Estimates from a network trained on simulations for known or invented materials (not calculations):

According to ML-HSE06+SOC, Si1−xGex (x = 0.5)/Ge1−xSnx (x = 0.125), coherently strained to (001)-oriented AlAs0.6875Sb0.3125 (remark: this method failed a lab check) has a valence band offset (Si0.5Ge0.5 relative to Ge0.875Sn0.125) of -0.31 eV. At the ML-HSE06+SOC level, InxGa1−xAs (x = 0.5)/AlAs1−xSbx (x = 0.0625), coherently strained to (001)-oriented InP (remark: this method failed a lab check) shows a valence band offset (In0.5Ga0.5As relative to AlAs0.9375Sb0.0625) of 0.31 eV. At the ML-HSE06+SOC level, InxAl1−xAs (x = 0.5625)/MgS, coherently strained to (001)-oriented InAs0.0625P0.9375 (remark: this method failed a lab check) shows a valence band offset (In0.5625Al0.4375As relative to MgS) of 2.12 eV. At the ML-HSE06+SOC level, Si/InxAl1−xP (x = 0.3125), coherently strained to (110)-oriented MgS0.9375Te0.0625 (remark: this method failed a lab check) shows a valence band offset (Si relative to In0.3125Al0.6875P) of 0.69 eV.